Mn-Ir-Ga compound MnIr2Ga4 [R-3m, #166], Ga and Mn on each other's sites, charge: 0 by ML-r2SCAN meta-GGA -> energy to exchange two nearby atoms 0.6 eV